Machine-learning estimates, not calculations

marcasite-type CuSe2(001) deposited on cubic CaO(100) | ML-estimated r2SCAN+rVV10 (remark: this method failed a lab check: work of separation) | work per unit area to separate the interface into two free surfaces: 0.53 J m-2